ML-r²SCAN predicts that Mg7Ni3O10 in Fdd2 has a predicted band gap of 2.52 eV.
an ML model of a dielectric-dependent hybrid + SOC predicts that the PbZr0.5Ti0.5O3/SrHf0.25Sn0.75O3 heterojunction, strained to SrTiO3 (001) (remark: this method failed a lab check) has a conduction band offset E_c(second layer) − E_c(first layer) of 0.97 eV.
ML-r2SCAN+rVV10 gives non-crystalline germanium-arsenic-tellurium (41 at.% Ge, 37 at.% As and 22 at.% Te) (remark: a learned potential made the glass) a Young's modulus of 37.7 GPa.
ML-optB86b-vdW gives Na2N13(BH4) in P3 a ΔE_f of -0.11 eV per atom.
ML-r²SCAN predicts that non-crystalline Ge31.1Ga2.7O66.2 (remark: a learned potential made the glass) has a static dielectric constant of 5.89.
ML-r2SCAN with hybrid band edges gives an amorphous Be2La2O5/InAlAs2 stack (remark: a learned potential made the glass; this method failed a lab check) a conduction-band offset ΔE_c (barrier for electrons) of 2.16 eV.
ML-r2SCAN+rVV10 predicts that the (102) face of Bi2Te8IrPt4 in I-42m has an E_surf of 0.65 J m-2.
ML-r²SCAN gives CuCd2AlS4 in I-42m an electronic contribution to the dielectric constant from r2SCAN of 5.88.
ML-r²SCAN predicts that the YSb–GaN(10-10) interface has an areal energy density of the interface of 0.85 J m-2.
ML-PBE0 gives Ra2ScTaO6 in Fm-3m an optical permittivity ε_opt of 4.31.
ML-r2SCAN with HSE06 band edges predicts that Hf on Cu's site in Cu3PSe3S in Cm (in the growth that favours it most) (remark: further charges may be stable) has a formation energy with the Fermi level at midgap of 3.51 eV.
ML-r²SCAN predicts that La2Fe4Ni4Sn3Ir2 in P-62m has a predicted band gap of 0.00 eV.
ML-r²SCAN predicts that Cu8PdPt3Ir4O32 in P2 has a predicted band gap of 0.00 eV.
ML-r2SCAN+rVV10 gives Sr6Te5Se in C2/m a G-modulus of 24.3 GPa.
ML-r²SCAN gives a film of MnTi on amorphous Al2O3 (remark: a learned potential made the glass) a work of separation W_sep without relaxation of 3.31 J m-2.
ML-r2SCAN+rVV10 predicts that Pb8Sn7TaTe16 in Cm has a G-modulus of 19.7 GPa.
ML-HSE06 predicts that MgNi2WO6 in R3 has an optical permittivity ε_opt of 4.54.
ML-r²SCAN predicts that Ba2Mg3Ga2Rh in P-3m1 has an electrical resistivity at 300 K of 58 micro-ohm cm.
ML-r²SCAN predicts that Sr4ZnGe2N6 in Fddd (at a temperature of 300 K) has a lattice thermal conductivity κ_l in the absence of isotopic disorder of 2.23 W/mK.
ML-r2SCAN+rVV10 predicts that monoclinic Ti8Se3(001) grown on cubic Cu(100) (remark: this method failed a lab check) has a work of separation W_sep of 2.90 J m-2.
ML-r2SCAN+rVV10 with HSE06 band edges gives Pnma SrSnO3(001) on Pnnm RuP2(010) a valence band offset E_v(film) − E_v(substrate) of -2.53 eV.
ML-r2SCAN+U gives the (103) face of PbZr2TiO8 in I-42m (from the bulk band edges) an E_vac − E_VBM of 7.32 eV.
ML-r²SCAN gives a Vac_C^0 center in V2CdC in P6_3/mmc (C-rich limit) a ΔE_f of 3.10 eV.
ML-HSEsol gives InMnAs2 in R3m (remark: without LO-TO splitting) a top zone-centre optical mode of 240 cm-1.
ML-r2SCAN+rVV10 predicts that a bilayer of NaNH3I (remark: this method failed a lab check) has an ideal work of separation of 0.280 J m-2.
ML-r²SCAN gives the Pt(As) alloy at 500 K a free energy of solute segregation to grain boundaries of -0.74 eV.
an ML model of the study of adsorption in HSE06+D4 (starting from r2SCAN's structures) gives the (001) face of zircon-type TiSiO4 an E_ads of H2O (HSE06+D4) of -1.05 eV.
ML-r²SCAN gives a film of Ga3Al on amorphous SiO2 (remark: a learned potential made the glass; this method failed a lab check) a gate electrode EWF of 4.11 eV.
ML-r²SCAN predicts that K3Rb2La4Zr4O16F in Pm (remark: without LO-TO splitting) has a top zone-centre optical mode of 739 cm-1.
an ML model of a dielectric-dependent hybrid + SOC predicts that Ba0.5Sr0.5Hf0.75Ti0.25O3/LaScO3 on KTaO3(001) (remark: this method failed a lab check) has a valence band offset E_v(first layer) − E_v(second layer) of -0.27 eV.
ML-r²SCAN predicts that amorphous cobalt-aluminum-scandium-boron (38 at.% Co, 34 at.% Al, 7 at.% Sc and 21 at.% B) (remark: a learned potential made the glass) has a per-atom formation energy of -0.22 eV per atom.
ML-r2SCAN+rVV10 predicts that tetragonal NbP(001) grown on hexagonal WN(10-12), fit 3 (remark: this method failed a lab check) has a work of separation W_sep of 4.90 J m-2.